Machine-learning estimates, not calculations

Im-3m Ta(111) on F-43m CuBr(111)A by estimated r2SCAN+rVV10 (remark: this method failed a lab check: work of separation) -> work of separation 2.73 J/m²
PdSi(111) deposited on MoSi2(101) by estimated r2SCAN+rVV10 -> work of separation 2.87 J/m²